Estimates, from a fitted model

# ML-estimated lattice contribution to the thermal conductivity [W/mK]; ML-estimated heat of formation [eV/atom]; ML-estimated volume per atom V₀ [Å^3]; ML-estimated elastic modulus E [gigapascals]
Bi2CaCd [I4/mmm] | 1.03 -0.50 28.9 48
TaFeSn | 5.9 -0.08 18.00 180
Cu₀.₉₈Mn₀.₉₆As₀.₉₄Sb₀.₀₆ | 2.62 -0.20 15.49 90
CrSnTe₃ | 1.54 -0.31 28.8 41
BaHfNi₆P₆ | 3.84 -0.79 14.61 170
Na₄SrP₂ | 1.44 -0.68 24.8 51
CeSc₀.₈₈Sb₀.₃₃Ge₀.₆₇ | 3.08 -0.87 26.0 90
Fe₀.₁₅Co₀.₈₅As₂ | 9.7 -0.28 15.46 220
DyYSe | 5.1 -1.42 26.0 90
hexagonal Ba₁₀Si₃S₇ [P6₃/mcm] | 1.14 -1.75 32.6 52
ZnCu₂Te₂ | 1.78 -0.32 22.2 60
Ga2.66Ge0.34Fe | 2.67 -0.18 15.62 170
trigonal Ca₃S₂Se [P-3m1] | 9.5 -2.44 24.0 100
NbCrAs | 9.3 -0.49 14.86 220
ZrGeFe2 | 14.9 -0.42 13.72 250
Be0.9Mn2Ge0.1 | 13.0 -0.18 10.84 220
YbRh₁.₉₁Fe₀.₀₉Si₂ | 8.0 -1.03 15.83 190
CuNiSb6 | 2.29 -0.09 24.4 80
SiOs0.85Zn0.15 | 5.8 -0.39 13.67 290
tetragonal Ag₂HgGeTe₄ [I-42m] | 0.422 -0.11 30.8 38
Sb₂TeRh | 3.34 -0.37 24.8 110
EuCo₀.₃₃Ni₁.₆₇As₂ | 3.38 -0.77 16.99 100
La₀.₄₅₅Er₀.₄₅₅Os₄Sb₁₁.₉₇ | 1.47 -0.23 23.6 140
Rb₃AgGe₃Se₈ | 0.472 -0.73 30.3 25